Approximate values from a learned model for known or invented materials (not first-principles results):

[ML-DFT (r2SCAN)] WPt12In3 (P4/mmm): reflectivity for light of wavelength 450 nm = 61.7 %
[ML-DFT (r2SCAN)] InAg4Zn3 (I-4m2): imaginary dielectric function ε2 (interband only) at 2 eV = 16.7
[ML-DFT (r2SCAN)] Y2Fe5Co3Pt6 (P21/m): electrical resistivity times electron MFP = 19.3 ×10⁻¹⁶ Ω m²
[ML-DFT (r2SCAN)] ordered CaHf0.75Zr0.25O3 (P-1): vm = 4.36 km s⁻¹
[ML-DFT (r2SCAN)] NaZr2Rh2 (I4/mmm): B/G = 2.99
[ML-DFT (r2SCAN)] CaCu4Ag (F-43m): absorption cross section per unit volume of a small sphere in water from 700 to 1350 nm = 4.29 μm²/μm³
[ML-r2SCAN+rVV10 and r2SCAN] ordered GaP0.25As0.75 (P-43m): maximum effective transverse piezoelectric coefficient e31,f = 0.245 C/m²
[ML-DFT (r2SCAN)] Cs2KZn2H7 (I4/mmm): density of states effective mass for electrons = 1.07 m0